Machine-learning estimates for known or invented materials (not first-principles results)

[ML-RPBE] Ti15Hf5SbAs6 in Pc, (010) facet: adsorption energy of N by RPBE = -2.90 eV